Rough figures, taken from calculations and perturbed at random

compound, space group, case, functional, remark, result
calcium difluoride, "Fm-3m, cubic", defect pair of a calcium vacancy and interstitial hydrogen (V_Ca–H_i), approximate DFT-HSE06, the host may rearrange around v_Ca–H_i(+1), transition level below conduction band (+1/0) 8.71 eV
monoclinic HfO2, P21/c, C on O's site next to Ca on Hf's site, approximate DFT-HSE06, -, transition level below conduction band (-1/-3) 2.12 eV
gallium mononitride, -, defect pair of substitutional iron on the gallium site and interstitial hydrogen (Fe_Ga–H_i), approximate DFT-HSE06, -, transition level below conduction band (+1/0) 1.8 eV